- AlxGa1−xN (x = 0.0625)/In0.0625Al0.25Ga0.6875N heterojunction, pseudomorphic on GaN(10−10): ML-HSE06 + SOC (remark: this method failed a lab check) VBO (Al0.0625Ga0.9375N relative to In0.0625Al0.25Ga0.6875N) 0.05 eV